Predictions of a model fitted to DFT for materials that may not exist:

Ti9BiSb12Pd13Au(100) (F-43m, #216), from the bulk band edges / ML-HSE06 / ionization potential: 4.56 eV